Estimates for ideal, clean interfaces

ThN(100)/Dy(0001); estimated r²SCAN+rVV10; ideal work of separation: 2.16 J/m2
P6/mmm CoSn(0001) on P6/mmm FeSn(0001); estimated r²SCAN+rVV10; ideal work of separation: 4.13 J/m2
I-42d MgSiAs2(001) on I-4 Cu2ZnGeTe4(001); estimated r²SCAN+rVV10; ideal work of separation: 1.06 J/m2
BaMoO4(001)/tetragonal ZrO2(001); estimated r²SCAN+rVV10; ideal work of separation: 1.25 J/m2
CuAl2(110)/Ta2AlC(0001); estimated r²SCAN+rVV10; ideal work of separation: 4.12 J/m2
C2/m TaAs2(20-1) on P-3m1 Ac2O3(0001); estimated r²SCAN+rVV10 (remark: this method failed a lab check: work of separation); ideal work of separation: 1.36 J/m2
Nb3Te4(10-10)/RbIO3(11-20); estimated r²SCAN+rVV10 (remark: this method failed a lab check: work of separation); ideal work of separation: 1.45 J/m2
PdHg(110)/Mg2Si(111); estimated r²SCAN+rVV10 (remark: this method failed a lab check: work of separation); ideal work of separation: 1.63 J/m2